ML estimates for materials that may not exist (not calculations)

Q: What does ML-DFT-PBEsol give for Sc₃SiB₆ (space group P1, no. 1)?
A: The B0 is 173 GPa.